Rough figures, taken from calculations and perturbed at random

approximate HSE06 gives the H-In pair (H_i–In_Hf) in monoclinic HfO2 (P21/c) a transition level above valence band (+1/0) of 0.29 eV.
approximate HSE06 gives the F-B pair (F_i–B_Si) in 4H-SiC (remark: B_Si–F_i can rearrange into a lower defect) a transition level above valence band (0/-2) of 1.95 eV.